# Predictions of a model fitted to DFT

* AlAs(110)/ScNi interface: ML-r2SCAN with HSE06 band edges (remark: this method failed a lab check) electron Schottky barrier 0.57 eV
* Al, dilute-limit Ni incorporation: ML-r2SCAN meta-GGA enthalpy of solution from the pure element -0.92 eV
* Tl(0001) on BN(110) (zinc blende structure): ML-r2SCAN+rVV10 (remark: this method failed a lab check) ideal work of separation 0.41 J/m2
* C20H14Cl2O2 [P-1, no. 2]: ML-r2SCAN+rVV10 electron band mass 5.5 m₀
* MgCdSe2 [I-42d, no. 122]: ML-r2SCAN+rVV10, quasi-harmonic to first order direction-averaged linear expansion coefficient α_L(300 K) computed with the r2SCAN functional 4.3 ×10⁻⁶ K⁻¹
* B5Sb3Te3 [Pmm2, no. 25], neutral vacancy on the boron sublattice (VB), B-rich: ML-r2SCAN+rVV10 defect formation enthalpy ΔH_f 1.02 eV
* HgWO4 [P2/c, no. 13]: ML-r2SCAN meta-GGA (remark: without LO-TO splitting) highest-frequency Γ mode without LO–TO splitting 910 1/cm
* Ag6MnF12 [P2_1, no. 4]: ML-r2SCAN+U bulk modulus 54 GPa
* glassy ZrNbOxNy (Zr:Nb = 66:34, O:N = 65:35): ML-r2SCAN+rVV10 (remark: a learned potential made the glass) density ρ 5.52 g/cm^3
* In0.5625Ga0.4375As/MgS on Sn(110): ML-HSE06 with spin–orbit coupling (remark: this method failed a lab check) hole barrier from the first layer into the second layer 2.29 eV
* Cs2MgCdBi2 [P-4m2, no. 115]: ML-r2SCAN+rVV10 ΔH_f -0.54 eV atom⁻¹
* ML BiOBr supported on PdBi2: ML-r2SCAN+rVV10 with HSE06 band edges (remark: this method failed a lab check) electron Schottky barrier -0.44 eV
* Lu3CuSiSe7 [P6_3, no. 173], arsenic on the selenium site (AsSe): an ML model of the study of a defect (r2SCAN, against HSE06's band edges) (remark: further charges may be stable) energy of formation of the defect with the Fermi energy at the gap centre, in the growth limit that favours it 0.94 eV
* K0.5Na0.5TaO3–Ba0.5Pb0.5Zr0.75Ge0.25O3 heterointerface grown on SmScO3(001): an ML model of a dielectric-dependent hybrid with spin–orbit coupling (remark: this method failed a lab check) hole barrier from the first layer into the second layer -0.76 eV
* crystalline Mo3TaN4/a-SiO2 interface: ML-r2SCAN meta-GGA (remark: a learned potential made the glass) W_sep (unrelaxed) 0.95 J/m2
* KSr3Ta4O12 [Im-3, no. 204]: ML-r2SCAN meta-GGA ΔH_f -3.10 eV atom⁻¹
* Ti3Rh2Ir [P-31m, no. 162]: ML-r2SCAN meta-GGA elastic shear modulus 51 GPa
* ClF [P2_12_12_1, no. 19]: ML-HSE06 hybrid DFT estimated VBM–CBM gap 4.06 eV
* CaYAuTe3 [Cmcm, no. 63]: ML-r2SCAN+rVV10 elastic shear modulus 16.6 GPa
* Sr2GaGe3 [Fmmm, no. 69], (011) surface plane: ML-r2SCAN meta-GGA E_vac − E_F 3.31 eV
* Ag2BeSnSe4 [I-42m, no. 121], calcium on the silver site (CaAg), in the growth that favours it most: ML-r2SCAN+rVV10 with HSE06 band edges (remark: further charges may be stable) defect formation energy E^f for a mid-gap Fermi level 1.17 eV
* NaBaBS3 [P2_1/c, no. 14], at 300 K: ML-r2SCAN meta-GGA isotopically pure lattice thermal conductivity 0.69 W/m-K
* Yb2Pt [R-3m, no. 166]: ML-r2SCAN meta-GGA electron-phonon resistivity at 300 K 20.8 μΩ cm
* RhGa3As2Se2 [P-4m2], Sn on As's site: ML-HSE06 hybrid DFT (remark: further charges may be stable) charge-state transition level (0/-) referenced to the VBM 0.20 eV